Estimates, from a fitted model

For each compound: ML-estimated band gap [electron-volts]; ML-estimated bulk modulus K [GPa]; ML-estimated indentation hardness [GPa]
Cr0.8Mn0.2S, 1.4, 79, 3.25
SrNbPO2, 1.1, 107, 7.2
BiTeRu, 0.17, 99, 4.35
Li2Si5PbO12, 5.1, 73, 6.8
Na2HfI6, 2.8, 11.7, 0.62
Sm2ZnO4, 4.3, 128, 6.9
Ba6Zr2V2S8Se7, 0.70, 44.6, 2.41
Sn3Fe4S9, 0.72, 48.1, 2.27
CsTe3Tl5, 0.64, 18.7, 0.75
Sn0.3Ca0.7S, 2.3, 55, 2.53
CsCeTe2, 2.2, 24.5, 1.13
Cu0.48Zn2.52InS4, 2.3, 67, 2.73
ErMn2TaO6, 2.9, 155, 7.3
InO6SbCa0.2Sr1.8, 4.1, 154, 8.8
EuCu2GeO4, 2.1, 94, 4.86
Na0.37K0.63AsSe2, 1.9, 17.5, 0.71
Na4Fe4Cu3O9, 1.3, 88, 3.78
KInSnTe4, 1.2, 14.4, 1.23
Zr0.6Ti0.4O2, 3.6, 163, 9.1
Al0.91Hg0.1Sb0.9Te0.09, 1.3, 55, 3.51
AgCrO3 (space group R-3, no. 148), 1.4, 63, 3.00
K5Ag3Bi4Se10, 0.9, 30.2, 0.72
InOsS, 0.75, 123, 6.1
Be0.8Hg0.2O, 4.0, 162, 9.2
Ag2Se3Zn2, 1.4, 53, 1.00
BrCs3S11V2, 1.6, 14.6, 1.34
ErTlTe2, 1.0, 33.3, 1.33
Yb2CrSbO7, 3.0, 186, 13.4
CuSi4H4Cl2, 2.3, 21.4, 3.01
CaLuO3 (space group P6_3cm, no. 185), 4.8, 129, 8.0
Ga0.93Sb1.07Se0.15, 0.64, 56, 3.93
Dy0.94Y0.06H5AsCO7, 5.4, 45.6, 2.32